Machine-learning estimates, not calculations

When P213 RuGe(100) on I-42m Zr3GeO8(001) is calculated with surrogate r²SCAN+rVV10, the separation work is 1.74 J/m^2.
We ran surrogate r²SCAN+rVV10 on LiF(100)/Rb2S(111) and found that its separation work is 0.18 J/m^2.